At the ML-r²SCAN level, In₂Pd₃TlY₃ [Amm2] shows a highest plasma frequency of 4.87 eV.
At the ML-r²SCAN level, BTe₅Y₇ [P-6c2] shows a highest plasma frequency of 2.31 eV.
At the ML-r²SCAN level, Zr2AgGa2 [P4/mbm] shows a highest plasma frequency of 3.27 eV.
At the ML-r²SCAN level, Zr7Ta2Ni2C3 [P1] shows a highest plasma frequency of 2.53 eV.
At the ML-r²SCAN level, PtTi₅ [Cmmm] shows a highest plasma frequency of 2.75 eV.
According to ML-r²SCAN, Y2Co3NiAs4 [P-4m2] has a highest plasma frequency of 4.05 eV.
At the ML-r²SCAN level, Ba₂Bi₄CuGa₃ [P-4m2] shows a highest plasma frequency of 5.24 eV.
At the ML-r2SCAN+rVV10 level, Ba₄In₂MoRhSb₂ [P2₁/m] shows a highest plasma frequency of 2.45 eV.
According to ML-r²SCAN, FeGeHo [P6₃/mmc] has a highest plasma frequency of 2.65 eV.
At the ML-r²SCAN level, AlFe₂GaGe₄ [P4/mmm] shows a highest plasma frequency of 3.35 eV.
At the ML-r2SCAN+rVV10 level, BiIn₄Se₈Sn [R3m] shows a highest plasma frequency of 2.36 eV.
At the ML-r²SCAN level, BaRhSc [P2₁/c] shows a highest plasma frequency of 2.14 eV.
According to ML-r2SCAN+rVV10, CuV2S4 [P3m1] has a highest plasma frequency of 1.80 eV.
According to ML-r²SCAN, IrPd9Cu2 [P4/mmm] has a highest plasma frequency of 4.56 eV.
According to ML-r²SCAN, NiRu₂Sc₄ [R-3m] has a highest plasma frequency of 2.97 eV.
At the ML-r²SCAN level, Ni₂RuZr₃ [P4/mmm] shows a highest plasma frequency of 4.72 eV.
According to ML-r²SCAN, La10AgPd [C2/m] has a highest plasma frequency of 2.47 eV.
According to ML-r²SCAN, CoPd₆Rh [P6₃/mmc] has a highest plasma frequency of 5.06 eV.
According to ML-r²SCAN, Ag₄BaFe₅La₂Zn₄ [P4/mmm] has a highest plasma frequency of 3.22 eV.
According to ML-r²SCAN, SrPdAgAs2 [Immm] has a highest plasma frequency of 4.16 eV.
At the ML-r²SCAN level, Al₁₆IrY₂ [C2/c] shows a highest plasma frequency of 4.48 eV.
According to ML-r2SCAN+rVV10, NP₅Zr₈ [I-4] has a highest plasma frequency of 2.47 eV.
According to ML-r²SCAN, GeIr₃Sn₄Sr₂ [Amm2] has a highest plasma frequency of 4.59 eV.
According to ML-r²SCAN, MgNi4Au [Cmmm] has a highest plasma frequency of 4.78 eV.
At the ML-r²SCAN level, Ge₂RuSrZr [P4/mmm] shows a highest plasma frequency of 3.67 eV.
At the ML-r²SCAN level, CaGa₂MgNb₂ [P-3m1] shows a highest plasma frequency of 3.95 eV.
According to ML-r²SCAN, Pd2GeMn [P4/mmm] has a highest plasma frequency of 5.69 eV.
At the ML-r²SCAN level, CuTa₂Te₄ [R-3m] shows a highest plasma frequency of 3.11 eV.
At the ML-r²SCAN level, BaRuSn2 [P21/m] shows a highest plasma frequency of 3.55 eV.
According to ML-r²SCAN, V2Fe3Sr [P63/mmc] has a highest plasma frequency of 3.39 eV.
According to ML-r²SCAN, Y3SnN2 [P-3m1] has a highest plasma frequency of 4.49 eV.
According to ML-r²SCAN, Bi₂IrTi₄ [I4/mcm] has a highest plasma frequency of 2.32 eV.